Predictions of a model fitted to DFT for known or invented materials (not simulated directly).

ML-DFT (r2SCAN) run on Ta2Au6Al (space group Fmmm), (010) surface finished: electron work function = 4.8 eV
ML-DFT (r2SCAN) run on SnZnDy (space group Pnma), (101) face finished: electron work function = 3.7 eV